Estimated by a model fitted to DFT

{"formula": "hexagonal VP(10-10) on TaN(11-20) [P-62m]", "xc": "ML-estimated r2SCAN+rVV10", "separation work [J m-2]": 1.7}
{"formula": "tetragonal V3B2(201) on cubic ScPt3(110)", "xc": "ML-estimated r2SCAN+rVV10", "separation work [J m-2]": 5}
{"formula": "orthorhombic NiGe(101) on trigonal SrMg2Sb2(0001)", "xc": "ML-estimated r2SCAN+rVV10", "remark": "this method failed a lab check: work of separation", "separation work [J m-2]": 1.52}
{"formula": "Pm-3m LaMg(110) on Fm-3m Tl2PtCl6(110)", "xc": "ML-estimated r2SCAN+rVV10", "remark": "this method failed a lab check: work of separation", "separation work [J m-2]": 2.07}
{"formula": "face-centered cubic Au(100) on hexagonal NbSi2(0001)", "xc": "ML-estimated r2SCAN+rVV10", "separation work [J m-2]": 2.86}
{"formula": "hexagonal GaN(10-10) on trigonal Er2O2Se(0001)", "xc": "ML-estimated r2SCAN+rVV10", "separation work [J m-2]": 1.37}
{"formula": "Al3Sc(111)/Al-terminated Ti2AlN(0001) (211 MAX structure)", "xc": "ML-estimated r2SCAN+rVV10", "remark": "this method has passed no lab check, and failed one on pairs that react", "ideal work of separation (W_sep) [J m-2]": 2.4}
{"formula": "orthorhombic IrGe(001) on hexagonal Tm(10-10)", "xc": "ML-estimated r2SCAN+rVV10", "separation work [J m-2]": 4.44}
{"formula": "B1 NdSb(100) on hexagonal Ru2B3(10-12)", "xc": "ML-estimated r2SCAN+rVV10", "separation work [J m-2]": 2.43}
{"formula": "AlB2-type YbSi2(11-21) on cubic TiIr3(110)", "xc": "ML-estimated r2SCAN+rVV10", "separation work [J m-2]": 4.83}
{"formula": "orthorhombic YGe(010) on monoclinic ZrO2(111)", "xc": "ML-estimated r2SCAN+rVV10", "remark": "this method failed a lab check: work of separation", "separation work [J m-2]": 1.33}
{"formula": "cubic perovskite RbGeI3(100) on cubic KZnF3(110)", "xc": "ML-estimated r2SCAN+rVV10", "separation work [J m-2]": 0.31}
{"formula": "tetragonal YSi2(001) on CrB-type NiB(010)", "xc": "ML-estimated r2SCAN+rVV10", "separation work [J m-2]": 2.49}
{"formula": "tetragonal WB(001) on rhombohedral BaTiF6(11-20)", "xc": "ML-estimated r2SCAN+rVV10", "remark": "this method failed a lab check: work of separation", "separation work [J m-2]": 0.54}
{"formula": "P-6m2 TaN(11-20) on Fm-3m YSe(100)", "xc": "ML-estimated r2SCAN+rVV10", "separation work [J m-2]": 1.94}
{"formula": "hexagonal WC(11-20) on tetragonal BiOI(001)", "xc": "ML-estimated r2SCAN+rVV10", "remark": "this method failed a lab check: work of separation", "separation work [J m-2]": 0.72}
{"formula": "P42/nmc Nb4O5(201) on I41/amd YPO4(100)", "xc": "ML-estimated r2SCAN+rVV10", "remark": "this method failed a lab check: work of separation", "separation work [J m-2]": 1.47}
{"formula": "B2 YbIn(100) on hexagonal WC(10-10)", "xc": "ML-estimated r2SCAN+rVV10", "separation work [J m-2]": 3.12}
{"formula": "Rh(001)/Al-terminated Ti3AlC2(0001) (312 MAX structure)", "xc": "ML-estimated r2SCAN+rVV10", "remark": "this method has passed no lab check, and failed one on pairs that react", "ideal work of separation (W_sep) [J m-2]": 5.59}
{"formula": "orthorhombic Pd7Se4(100) on anosovite-type Ta3N5(110)", "xc": "ML-estimated r2SCAN+rVV10", "remark": "this method failed a lab check: work of separation", "separation work [J m-2]": 1.49}
{"formula": "Sc(0001)/TiAl-terminated Ti3AlC(001) (antiperovskite structure)", "xc": "ML-estimated r2SCAN+rVV10", "remark": "this method has passed no lab check, and failed one on pairs that react", "ideal work of separation (W_sep) [J m-2]": 3.02}
{"formula": "monoclinic YTaO4(11-1) on cubic KCl(110)", "xc": "ML-estimated r2SCAN+rVV10", "separation work [J m-2]": 0.5}
{"formula": "P4/mmm FePd(101) on F-43m GaP(110)", "xc": "ML-estimated r2SCAN+rVV10", "remark": "this method failed a lab check: work of separation", "separation work [J m-2]": 2.05}
{"formula": "Pnma ZrPtGe(100) on Fm-3m ErSb(100)", "xc": "ML-estimated r2SCAN+rVV10", "separation work [J m-2]": 2.18}